Estimated by a model fitted to DFT

ML-estimated HSE06 gives a single Cu interstitial adjacent to Ag on the Hf sublattice in HfO2 (Pca21) an association energy for Ag_Hf(-3) + Cu_i(+1) → Ag_Hf–Cu_i(-2) of 1.23 eV.
ML-estimated HSE06 gives the nearest-neighbour pair of substitutional As on the O site and Sr substituting for Zr in monoclinic ZrO2 a fixed-charge binding energy (q = +1) of 1.97 eV.
ML-r2SCAN predicts that the Nb_C–V_C complex in charge state 0 in 3C-SiC has a migration barrier of 5.48 eV.
ML-estimated HSE06 gives the As_N-Y_Al complex in wurtzite AlN a binding energy for all-neutral constituents of -0.19 eV.